At the ML-r2SCAN level, the Vac$_{\mathrm{Tb}}$ (q = 0) defect in Tb-Ho-In compound Tb$_2$Ho$_2$In (#127) (Tb-rich) shows a defect formation energy of 1.83 eV. At the ML-r2SCAN level, the Vac$_{\mathrm{Si}}$ (q = 0) defect in lanthanum zinc silicide (La$_3$Zn$_3$Si) (#44) (Si-rich) shows a defect formation energy of 2.28 eV. According to ML-r2SCAN+U, a neutral O vacancy in SrHg(CO3)F2 (P63/m) (O-rich) has a defect formation energy of 2.92 eV. At the ML-r2SCAN+rVV10 level, the Vac$_{\mathrm{Te}}$ (q = 0) defect in iron nickel tin telluride (Fe$_3$Ni$_4$Sn$_2$Te) (#217) (Te-rich) shows a defect formation energy of 1.70 eV. According to ML-r2SCAN, the Vac$_{\mathrm{Sr}}$ (q = 0) defect in SrCa$_3$Zr$_2$Ta$_6$Pt$_6$Au$_2$ (#139) (Sr-rich) has a defect formation energy of 2.81 eV. According to ML-r2SCAN, a neutral Zr vacancy in Zr3Ni7 (Im-3m) (Zr-rich) has a defect formation energy of 2.80 eV. According to ML-r2SCAN+rVV10, the Vac$_{\mathrm{Ag}}$ (q = 0) defect in Ca$_6$CdAg$_2$SnTe$_7$Se$_2$ (#1) (Ag-rich) has a defect formation energy of 0.33 eV. At the ML-r2SCAN level, the Vac$_{\mathrm{Ti}}$ (q = 0) defect in titanium rhodium carbide (Ti$_2$RhC) (#166) (Ti-rich) shows a defect formation energy of 4.24 eV.